These calculated values have been blurred a little, so none is exact.

We report the approximate r²SCAN (VASP, relaxed, k points: 4) segregation energy from the bulk for substitutional B on Si site 2 of plane 2, with 4 Si nearest neighbors, in sample 3 of an amorphous Ni0.50Si0.50 contact to Si as -0.3 eV.
Note on Si-site C at the junction of amorphous Ti0.33Si0.67 with Si (sample no. 3, layer 1, site no. 2, local environment: 1 Ti, 4 Si): segregation energy from the bulk with approximate r²SCAN (VASP, relaxed) is about -0.17 eV.
The approximate r²SCAN (VASP, unrelaxed, k points: 2, spin orbit: False) prediction for the segregation energy from the bulk of a substitutional indium impurity at the a-Ti0.33(Si,Ge)0.67-on-Si0.5Ge0.5 contact (sample 4, atomic plane 2, Si site 1, first shell of 1 Ge and 3 Si) is -1.02 eV.
For the segregation energy from the bulk for substitutional Ga on Si site 1 of plane 3, with 4 Si nearest neighbors, in sample 3 of an amorphous Co0.50Si0.50 contact to Si (remark: the film changed), the approximate HSE06+SOC value is -0.56 eV.
For a system consisting of substitutional Al on Si site 1 of plane 3, with 4 Si nearest neighbors, in sample 11 of an amorphous Ti0.50Si0.50 contact to Si, the approximate r²SCAN (VASP, relaxed, cells: 2) segregation energy from the bulk is about -0.87 eV.
In the approximate HSE06 (Ansatz, unrelaxed) description of P for Si in plane 4 (site 2, with 1 Ge and 3 Si as neighbours) at a contact of amorphous Ti0.50(Si,Ge)0.50 on Si0.5Ge0.5, wide sample 3, the segregation energy from the bulk is -0.9 eV.
The segregation energy from the bulk obtained with approximate r²SCAN (VASP, relaxed) for P for Ge in plane 4 (site 3, with 1 Ge and 3 Si as neighbours) at a contact of amorphous Ti0.50(Si,Ge)0.50 on Si0.5Ge0.5, sample 6 is about -0.67 eV.
Evaluating the segregation energy from the bulk for P for Si in the film (site 11, with 8 Ti and 1 Si as neighbours) at a contact of amorphous Ti0.50Si0.50 on Si, sample 14 with approximate HSE06 (Ansatz, unrelaxed) gives -1.09 eV.
With the approximate HSE06 (VASP, unrelaxed, k points: 4) functional, the segregation energy from the bulk for B for Ge in the film (site 3, with 5 Ti, 1 Ge and 1 Si as neighbours) at a contact of amorphous Ti0.50(Si,Ge)0.50 on Si0.5Ge0.5, sample 13 works out to -0.7 eV.
We consider substitutional Al on Si site 1 of plane 2, with 4 Si nearest neighbors, in sample 23 of an amorphous Ti0.50Si0.50 contact to Si, for which the approximate HSE06+SOC segregation energy from the bulk is -0.79 eV.
Evaluating the segregation energy from the bulk for Ga_Ge in the film at the a-Ti0.50Ge0.50/Ge interface (sample 1, site 7, neighbors: 7 Ti, 1 Ge) with approximate r²SCAN (VASP, relaxed, datasets: semicore) gives about 0.51 eV.
